Machine-learning estimates, not calculations

Formula	Theory	Remark	Result
Cmcm ScSi(010) on Fd-3m Si(100)	ML-estimated r2SCAN+rVV10	this method failed a lab check: work of separation	work of separation (WoS) 2.92 J/m2
IrO2(101)/MoP(0001)	ML-estimated r2SCAN+rVV10	-	work of separation (WoS) 4.95 J/m2
Fe(111)/Ta2Se(001)	ML-estimated r2SCAN+rVV10	-	work of separation (WoS) 1.57 J/m2
Au(001) deposited on tugarinovite-structured MoO2(100)	ML-estimated r2SCAN+rVV10	this method has passed no lab check, and failed one on pairs that react	interfacial cleavage energy 1.15 J/m2
Al(111)/NdZn(110)	ML-estimated r2SCAN+rVV10	-	work of separation (WoS) 2.08 J/m2
Al(110)/PtGe(001)	ML-estimated r2SCAN+rVV10	-	work of separation (WoS) 2.21 J/m2
Pd(111) deposited on N-terminated ε-Fe2N-structured Ta2N(11−21)	ML-estimated r2SCAN+rVV10	this method has passed no lab check, and failed one on pairs that react	interfacial cleavage energy 3.01 J/m2
Fe4N(100)/LuMg(110)	ML-estimated r2SCAN+rVV10	-	work of separation (WoS) 2.76 J/m2
Mo3Ge(100)/Ti5Si4(101)	ML-estimated r2SCAN+rVV10	-	work of separation (WoS) 4.22 J/m2
CoB(110)/ThRh3(100)	ML-estimated r2SCAN+rVV10	-	work of separation (WoS) 4.81 J/m2
VTc(110)/Tl(10-10)	ML-estimated r2SCAN+rVV10	-	work of separation (WoS) 2.15 J/m2
TiIr3(100)/ZrPtGe(001)	ML-estimated r2SCAN+rVV10	-	work of separation (WoS) 4.73 J/m2
TiIr3(100)/CoSn(10-10)	ML-estimated r2SCAN+rVV10	-	work of separation (WoS) 4.38 J/m2
tetragonal MoO2(100)/VNi3(112)	ML-estimated r2SCAN+rVV10	-	work of separation (WoS) 2.52 J/m2
Fe(110) deposited on CuAl2-structured W2B(101)	ML-estimated r2SCAN+rVV10	this method has passed no lab check, and failed one on pairs that react	interfacial cleavage energy 4.97 J/m2
Fm-3m ThSe(100) on C2/m Lu2Si2O7(110)	ML-estimated r2SCAN+rVV10	this method failed a lab check: work of separation	work of separation (WoS) 0.81 J/m2
CaO(100)/SrF2(111)	ML-estimated r2SCAN+rVV10	-	work of separation (WoS) 0.67 J/m2
Cu3Au(100)/Dy2O2Te(102)	ML-estimated r2SCAN+rVV10	this method failed a lab check: work of separation	work of separation (WoS) 1.36 J/m2
FeP2(101)/SrWO4(001)	ML-estimated r2SCAN+rVV10	-	work of separation (WoS) 0.68 J/m2
Zn(0001)/NaI(100)	ML-estimated r2SCAN+rVV10	this method failed a lab check: work of separation	work of separation (WoS) 0.33 J/m2
tetragonal GeO2(110)/Ge3N4(10-10)	ML-estimated r2SCAN+rVV10	-	work of separation (WoS) 1.16 J/m2
Ta2C(01-11)/AlInP2(112) [zincblende (110)]	ML-estimated r2SCAN+rVV10	this method failed a lab check: work of separation	work of separation (WoS) 2.29 J/m2
Sr2Sn(100)/ZnO(11-20)	ML-estimated r2SCAN+rVV10	-	work of separation (WoS) 1.51 J/m2
Nb2AlC(0001)/CaSe(100)	ML-estimated r2SCAN+rVV10	this method failed a lab check: work of separation	work of separation (WoS) 1.38 J/m2
Fm-3m TiC(100) on R-3m SrNiF6(10-10)	ML-estimated r2SCAN+rVV10	this method failed a lab check: work of separation	work of separation (WoS) 1.64 J/m2
Pm-3m LaSn3(100) on I41md TaAs(001)	ML-estimated r2SCAN+rVV10	-	work of separation (WoS) 3.29 J/m2
Ti(0001)/BaAg5(10-10)	ML-estimated r2SCAN+rVV10	-	work of separation (WoS) 2.79 J/m2
TaRu(110)/MgAg(100)	ML-estimated r2SCAN+rVV10	-	work of separation (WoS) 2.87 J/m2
P4/mbm Ta3B2(100) on I-42d SiO2(110)	ML-estimated r2SCAN+rVV10	this method failed a lab check: work of separation	work of separation (WoS) 2.3 J/m2
V(110) deposited on wurtzite-structured ZnO(11−20)	ML-estimated r2SCAN+rVV10	this method failed a lab check: a work of adhesion's change between two substrates	interfacial cleavage energy 3.2 J/m2
P63/mmc NiAs(10-10) on P42/mnm RuIn3(101)	ML-estimated r2SCAN+rVV10	this method failed a lab check: work of separation	work of separation (WoS) 1.92 J/m2
Re(0001) on ZrSiO4(101) (zircon structure)	ML-estimated r2SCAN+rVV10	this method failed a lab check: a work of adhesion's change between two substrates	interfacial cleavage energy 1.26 J/m2